# Values estimated by a neural network for materials that may not exist (not calculations)

ML-r²SCAN run on Mg5Al2Zn4Cd2Se14 in P-1, No. 2 finished: modulus of rigidity = 20.2 GPa
ML-HSE06 with spin–orbit coupling run on Hg0.6875Cd0.3125S0.0625Se0.9375/MgS0.4375Te0.5625 on ZnTe(001) (remark: this method failed a lab check) finished: CBM of the second layer relative to the first layer = 1.72 eV
ML-r²SCAN run on Ba2Ga2ZnO2S2 in C2, No. 5, Ga_Zn + Zn_Ga antisite pair, charge: 0 finished: energy required to interchange two atoms on nearby lattice sites = 0.71 eV
ML-r²SCAN run on GdAlWO6 in P-1, No. 2 (remark: without LO-TO splitting) finished: maximum zone-center phonon frequency (no LO-TO splitting) = 883 cm-1
ML-r²SCAN run on RbThVTe5 in Pmma finished: formation energy = -1.03 eV per atom
ML-r²SCAN with HSE06's shift run on amorphous Sr68Co5Ge27 (remark: a learned potential made the glass; this method failed a lab check) finished: estimated optical band gap (Tauc) = 1.67 eV
ML-r²SCAN+rVV10 with HSE06 band edges run on interface between Al3Sc(111) and KBr(001) (rock salt structure) finished: Schottky barrier height for electrons = 2.30 eV
ML-r²SCAN run on CoZr on a ZrO2 substrate (remark: a learned potential made the glass; this method failed a lab check) finished: effective work function (EWF) = 3.72 eV
an ML model of the study of a defect (r²SCAN, against HSE06's band edges) run on yttrium gallium garnet (Y3Ga5O12), substitutional molybdenum impurity at the gallium site (Mo_Ga) (remark: further charges may be stable) finished: mid-gap defect formation energy in the most favourable chemical-potential limit = -0.80 eV
ML-r²SCAN run on Er2Mg2Ni in I4/mmm, No. 139 (remark: 4f levels left out) finished: estimated energy gap = 0.00 eV
ML-r²SCAN run on amorphous 56.1SnO2·22Li2O·22WO3 (remark: a learned potential made the glass) finished: static dielectric constant = 13.4
ML-r²SCAN+rVV10 run on Mn3SeO8 in P-1, No. 2, neutral oxygen vacancy (V_O), O-rich regime finished: formation energy = 1.62 eV
ML-HSE06 run on AgCd2AlO4 in I-42m, No. 121, interstitial hydrogen atom (H_i) (remark: further charges may be stable) finished: (+1/0) level relative to the valence band maximum = 1.37 eV
ML-r²SCAN with HSE06's shift run on amorphous In0.59Hf0.41O0.45N0.836 (remark: a learned potential made the glass; this method failed a lab check) finished: estimated optical band gap (Tauc) = 2.18 eV
ML-r²SCAN with HSE06's shift run on amorphous Hf41Nb32Ba27 oxide (remark: a learned potential made the glass; this method failed a lab check) finished: estimated optical band gap (Tauc) = 4.71 eV
ML-r²SCAN run on Tm6C2O2Mn in P-3m1, No. 164 finished: bulk elastic modulus = 100 GPa
ML-r²SCAN run on Os2TaIn in Fm-3m, (111) surface finished: surface energy per unit area = 2.82 J/m2
ML-r²SCAN with HSE06 band edges run on Ag2Zr6O13 in C2/m, No. 12, oxygen self-interstitial (O_i) (remark: further charges may be stable) finished: (+1/0) level relative to the valence band maximum = 0.74 eV
ML-r²SCAN run on CaYNi4P4 in P4/mmm finished: plasma frequency ω_p = 4.14 eV
ML-r²SCANh run on Li12Mg3Zn5S14 in P-4, No. 81 finished: estimated energy gap = 4.23 eV
ML-HSE06 run on In2AlSb3 in Cmc21, Sn on In's site (remark: further charges may be stable) finished: (+1/0) level relative to the valence band maximum = 0.97 eV
ML-r²SCAN+rVV10 run on Sr2Ca2SbAsO in I4mm, No. 107, at T = 300 K finished: isotopically pure lattice thermal conductivity = 3.8 W/m·K
ML-r²SCAN run on samarium pyrogermanate in C2/m, No. 12 finished: bulk elastic modulus = 126 GPa
ML-r²SCAN run on Sr3O2 in Pmmn finished: modulus of rigidity = 21.5 GPa